Machine-learning estimates for known or invented materials:

ML-r2SCAN meta-GGA predicts that Mn2BiSbO6 [R-3] has a longitudinal speed of sound of 5.67 km/s.
ML-r2SCAN meta-GGA predicts that BiTa4Te4N [No. 11] has a longitudinal speed of sound of 2.79 km/s.
ML-r²SCAN+U gives CeZn2PbF8 [No. 65] a longitudinal speed of sound of 4.46 km/s.
ML-r2SCAN meta-GGA gives ZnMgPd6 [No. 12] a longitudinal speed of sound of 4.60 km/s.
ML-r2SCAN meta-GGA predicts that Y3Ti5Si [No. 119] has a longitudinal speed of sound of 5.16 km/s.
ML-r2SCAN meta-GGA predicts that Mo2Ni9Sr [No. 166] has a longitudinal speed of sound of 5.61 km/s.
ML-r2SCAN meta-GGA gives Hf3Cu3S8 [No. 166] a longitudinal speed of sound of 4.58 km/s.
ML-r2SCAN meta-GGA gives Mg8Se3SO4 [No. 20] a longitudinal speed of sound of 6.41 km/s.
ML-r2SCAN meta-GGA gives Mg6Pt5Zn [P2/m] a longitudinal speed of sound of 4.27 km/s.
ML-r2SCAN meta-GGA predicts that W2Zr6Mg12Sr3O33 [No. 139] has a longitudinal speed of sound of 7.29 km/s.
ML-r2SCAN meta-GGA gives Sc6CN [No. 163] a longitudinal speed of sound of 6.52 km/s.
ML-r2SCAN meta-GGA predicts that MoSi [P4/nmm] has a longitudinal speed of sound of 7.77 km/s.
ML-r²SCAN+rVV10 gives Cs2SnI2Cl2 [I4/mmm] a longitudinal speed of sound of 2.52 km/s.
ML-r2SCAN meta-GGA gives Mg4SbPt [C2/m] a longitudinal speed of sound of 3.95 km/s.
ML-r2SCAN meta-GGA predicts that La5Ge3C [P63/mcm] has a longitudinal speed of sound of 3.85 km/s.
ML-r2SCAN meta-GGA predicts that Pt2MgLa2 [No. 65] has a longitudinal speed of sound of 3.38 km/s.
ML-r²SCAN+rVV10 predicts that Bi11NbY12 [No. 220] has a longitudinal speed of sound of 3.65 km/s.
ML-r2SCAN meta-GGA predicts that Al4AuPdSr2 [No. 38] has a longitudinal speed of sound of 4.42 km/s.
ML-r²SCAN+U predicts that AgGePdO4 [No. 74] has a longitudinal speed of sound of 5.44 km/s.
ML-r²SCAN+rVV10 predicts that Cs2SnI2H2 [I4/mmm] has a longitudinal speed of sound of 2.34 km/s.
ML-r2SCAN meta-GGA gives Mg6PdCo [No. 123] a longitudinal speed of sound of 5.44 km/s.
ML-r2SCAN meta-GGA gives MgCa2F6 [P42/mnm] a longitudinal speed of sound of 6.51 km/s.
ML-r2SCAN meta-GGA predicts that YPd3Sc4 [No. 166] has a longitudinal speed of sound of 4.57 km/s.
ML-r2SCAN meta-GGA gives PdZr2As2 [No. 194] a longitudinal speed of sound of 5.12 km/s.
ML-r2SCAN meta-GGA gives Y3O6Si2 [No. 229] a longitudinal speed of sound of 7.13 km/s.
ML-r2SCAN meta-GGA gives Y4NiAl12 [Im-3m] a longitudinal speed of sound of 6.88 km/s.
ML-r2SCAN meta-GGA predicts that Sr4SiSn3 [No. 25] has a longitudinal speed of sound of 3.88 km/s.
ML-r2SCAN meta-GGA gives Rh2SrGeSi [No. 107] a longitudinal speed of sound of 5.03 km/s.
ML-r2SCAN meta-GGA predicts that Y2Mn12Zn7 [P-6] has a longitudinal speed of sound of 4.59 km/s.
ML-r2SCAN meta-GGA predicts that Tl3ScSe3 [P21/m] has a longitudinal speed of sound of 2.52 km/s.
ML-r2SCAN meta-GGA gives Al2O5Nb [No. 2] a longitudinal speed of sound of 8.71 km/s.
ML-r²SCAN+U gives Sr2NCrO6 [No. 12] a longitudinal speed of sound of 6.21 km/s.